Estimates for ideal, clean interfaces

NbO (100)/Te (10-10) stack by surrogate r2SCAN+rVV10 (remark: this method failed a lab check: work of separation) → separation work 2.88 J/m2
Fd-3m YNi2(110) on P42/n Ag4SiO4(111) by surrogate r2SCAN+rVV10 (remark: this method failed a lab check: work of separation) → separation work 3.26 J/m2
SnSe<sub>2</sub> (0001)/BaZnO<sub>2</sub> (10-10) stack by surrogate r2SCAN+rVV10 → separation work 0.38 J/m2
LaLuO<sub>3</sub> (001)/BeS (110) stack by surrogate r2SCAN+rVV10 → separation work 1.66 J/m2
Al (110)/BaSe (100) stack by surrogate r2SCAN+rVV10 (remark: this method failed a lab check: work of separation) → separation work 0.51 J/m2
GeAsSe (001)/KBr (110) stack by surrogate r2SCAN+rVV10 → separation work 0.21 J/m2
Mo<sub>3</sub>B<sub>2</sub> (100)/KCl (110) stack by surrogate r2SCAN+rVV10 (remark: this method failed a lab check: work of separation) → separation work 0.9 J/m2
P63/mmc Ti2AlN(0001) on P-6m2 NbN(10-11) by surrogate r2SCAN+rVV10 → separation work 4.01 J/m2
Sn (101)/Co<sub>2</sub>MnSi (110) stack by surrogate r2SCAN+rVV10 → separation work 2.28 J/m2
Co<sub>2</sub>Si (101)/CuAl<sub>2</sub> (110) stack by surrogate r2SCAN+rVV10 → separation work 4.17 J/m2
Fm-3m ZrC(100) on I4/mmm OsAl2(101) by surrogate r2SCAN+rVV10 (remark: this method failed a lab check: work of separation) → separation work 2.52 J/m2
ScPt<sub>3</sub> (110)/ZnAl<sub>2</sub>S<sub>4</sub> (110) stack by surrogate r2SCAN+rVV10 (remark: this method failed a lab check: work of separation) → separation work 1.77 J/m2
Pmc21 InGaN2(100) [wurtzite (11-20)] on Fd-3m Co3O4(100) by surrogate r2SCAN+rVV10 → separation work 2.91 J/m2
Ni<sub>3</sub>B (010)/SiO<sub>2</sub> (101) [P4<sub>1</sub>2<sub>1</sub>2] stack by surrogate r2SCAN+rVV10 (remark: this method failed a lab check: work of separation) → separation work 2.29 J/m2
NbAu<sub>2</sub> (10-10)/Hf<sub>3</sub>Ge<sub>2</sub> (110) stack by surrogate r2SCAN+rVV10 → separation work 4.32 J/m2
ferroelectric orthorhombic HfO<sub>2</sub> (210)/ScAlN<sub>2</sub> (100) [wurtzite (11-20)] stack by surrogate r2SCAN+rVV10 → separation work 2.1 J/m2